Estimates for ideal, clean interfaces

- TiAl(101) on top of TeO2(101): estimated r2SCAN+rVV10 (remark: this method failed a lab check: a work of adhesion's change between two substrates) interface separation energy 3.26 J/m2